Estimated by a model fitted to DFT

Q: What does surrogate r2SCAN+rVV10 give for a rhombohedral NiS(02-21)/cubic KMgF<sub>3</sub>(100) junction (remark: this method failed a lab check: work of separation)?
A: The work of separation is 0.3 J/m².

Task: estimate the surrogate r2SCAN+rVV10 result for a hexagonal ScTe(10-13)/monoclinic ZnV<sub>2</sub>O<sub>6</sub>(201) junction (remark: this method failed a lab check: work of separation).
Answer: work of separation 2.8 J/m²

Q: What does surrogate r2SCAN+rVV10 give for a cubic CoSi<sub>2</sub>(110)/tetragonal MoSi<sub>2</sub>(001) junction?
A: The work of separation is 3 J/m².

Task: estimate the surrogate r2SCAN+rVV10 result for a cubic TaN(100)/tetragonal ZnSnP<sub>2</sub>(110) junction (remark: this method failed a lab check: work of separation).
Answer: work of separation 1.5 J/m²